Neural-network predictions (not simulated directly):

[ML-r²SCAN+U] monoclinic MnNiF5 in C2/c: formation energy from the elements = -2.50 eV/atom
[ML-r2SCAN meta-GGA] Rb4CaMg3Cd2F16 in I4: formation energy from the elements = -3.35 eV/atom